Within ML-r2SCAN with HSE06 band edges, NbPtSi on Si(001) (remark: this method failed a lab check) is found to have a Schottky barrier to the conduction band of 0.60 eV.
Within ML-r2SCAN with HSE06 band edges, iron monostannide/silicon(111) (remark: this method failed a lab check) is found to have a Schottky barrier to the conduction band of 0.44 eV.
Within ML-r2SCAN with HSE06 band edges, gallium/F-terminated diamond(110) (remark: this method failed a lab check) is found to have a Schottky barrier to the conduction band of 0.80 eV.
Within ML-r2SCAN with HSE06 band edges, Zr$_{5}$Si$_{3}$/gallium nitride (000$\bar{1}$) (remark: this method failed a lab check) is found to have a Schottky barrier to the conduction band of 0.75 eV.
niobium-germanium/4H-SiC(0001) was studied in ML-r2SCAN with HSE06 band edges (remark: this method failed a lab check), where its Schottky barrier to the conduction band equals 0.95 eV.
Within ML-r2SCAN with HSE06 band edges, TaPd2 on InGaP2(110) (remark: this method failed a lab check) is found to have a Schottky barrier to the conduction band of 0.81 eV.
Nb$_{3}$In/boron arsenide (110) was studied in ML-r2SCAN with HSE06 band edges (remark: this method failed a lab check), where its Schottky barrier to the conduction band equals 1.38 eV.
Within ML-r2SCAN with HSE06 band edges, LaIr5 on c-BN(110) (remark: this method failed a lab check) is found to have a Schottky barrier to the conduction band of 2.64 eV.
Within ML-r2SCAN with HSE06 band edges, ruthenium/gallium nitride (0001) (remark: this method failed a lab check) is found to have a Schottky barrier to the conduction band of 1.78 eV.
VIr/gallium antimonide (110) was studied in ML-r2SCAN with HSE06 band edges (remark: this method failed a lab check), where its Schottky barrier to the conduction band equals 0.35 eV.
Within ML-r2SCAN with HSE06 band edges, lanthanum monogermanide/germanium(111) (remark: this method failed a lab check) is found to have a Schottky barrier to the conduction band of 0.50 eV.
PtSn$_{2}$/indium arsenide (110) was studied in ML-r2SCAN with HSE06 band edges (remark: this method failed a lab check), where its Schottky barrier to the conduction band equals -0.33 eV.
Ni$_{5}$Ga$_{3}$/Ga$_{2}$AsSb(001) was studied in ML-r2SCAN with HSE06 band edges (remark: this method failed a lab check), where its Schottky barrier to the conduction band equals 0.17 eV.
Within ML-r2SCAN with HSE06 band edges, yttrium monosulfide/silicon(110), with Mg segregated at the interface (remark: this method failed a lab check) is found to have a Schottky barrier to the conduction band of 0.69 eV.
Within ML-r2SCAN with HSE06 band edges, titanium carbide/SiGe(001) (remark: this method failed a lab check) is found to have a Schottky barrier to the conduction band of 0.53 eV.
Within ML-r2SCAN with HSE06 band edges, YCu$_{2}$/silicon(001) (remark: this method failed a lab check) is found to have a Schottky barrier to the conduction band of 0.17 eV.